Compound & Symmetry & Case & Functional & Remark & Result \\
\hline
Au₂P₂S₆ & R-3m, rhombohedral & - & ML-r2SCAN+rVV10 & - & isotopically pure average lattice thermal conductivity at 300 K (r2SCAN, BTE) 2.05 W/(m·K) \\
TcP₂ & Pnnm, orthorhombic & (101) facet & ML-DFT-r2SCAN & - & H adsorption energy (r2SCAN) -0.43 eV \\
Si7In & P-43m & - & ML-DFT-r2SCAN & without LO-TO splitting & highest Γ-point phonon frequency 469 1/cm \\
Sr2SiGeTe8Au4 & P21 & - & ML-r2SCAN+rVV10 & - & isotopically pure average lattice thermal conductivity at 300 K (r2SCAN, BTE) 0.320 W/(m·K) \\
Fm-3m NaF(100) on Amm2 BaTiO3(100) & - & - & ML-r2SCAN+rVV10 with HSE06 band edges & - & valence-band offset (film minus the substrate) -2.44 eV \\
amorphous Si-Al-Y-O (cation ratio Si:Al:Y = 75:21:4) & - & - & ML-DFT-r2SCAN & a learned potential made the glass & formation energy per atom (ΔEf) -2.98 eV per atom \\
Cmcm VB(010) on R32 Ni3S2(10-11) & - & - & ML-r2SCAN+rVV10 & this method failed a lab check & work per unit area to separate the interface into two free surfaces 3.70 J/m2 \\
ZnSe & F-43m, cubic & point defect Li_Zn & ML-r2SCAN with HSE06 band edges & further charges may be stable & charge-state transition level (0/−1) referenced to the VBM 0.13 eV \\
pectolite (NaCa₂Si₃O₈(OH)) & - & point defect Ga_Si & ML-DFT-HSE06 & further charges may be stable & charge-state transition level (+1/0) referenced to the VBM 0.32 eV \\
ScAu/InP(110) stack & - & - & ML-DFT-r2SCAN & - & interfacial energy per unit area (γ_int) -0.32 J/m2 \\
SrFeTa₂N₄ & Cmcm, orthorhombic & paired Ta-on-Sr and Sr-on-Ta antisites, charge: 0 & ML-DFT-r2SCAN & - & formation energy of a close antisite pair 4.63 eV \\
amorphous Ta-Al-La-O (cation ratio Ta:Al:La = 37:33:30) & - & - & an ML model of a learned potential & - & density 6.09 g/cm³ \\
Rh₂Si₂O₇ & Fd-3m, cubic & - & ML-DFT-r2SCAN & - & electron effective mass m* 1.55 mₑ \\
fcc Ni & - & dilute Al impurity & ML-DFT-r2SCAN & - & enthalpy of solution from the pure element -1.50 eV \\
KMg₄P₃ & P4/mmm, tetragonal & neutral point defect V_K, K-rich growth conditions & ML-DFT-r2SCAN & - & formation energy 2.65 eV \\
Sm(NH2SO3)3·H2O & P-1 & - & ML-r2SCAN+rVV10 & - & effective mass (holes) 17.6 mₑ \\